Values estimated by a neural network for real and hypothetical materials (not calculations):

Crystal	Symmetry	System	Functional	Remark	Result
(0 1 1) monoclinic Ag2VO8P2 surface	P2_1/c	from the bulk band edges	ML-DFT-HSE06	-	valence band maximum below the vacuum level 7.36 eV
(1 1 0) orthorhombic Zn2CaO3 surface	Cmc2_1	-	ML-r²SCAN+rVV10	-	valence band maximum below the vacuum level 5.16 eV
orthorhombic CuYSrTe2Se	Cmcm	-	ML-DFT-HSE06	-	estimated energy band gap 1.28 eV
a-In0.73Sn0.21Ge0.06O1.64	-	-	ML-r²SCAN+rVV10	a learned potential made the glass	ρ 6.70 g/cm^3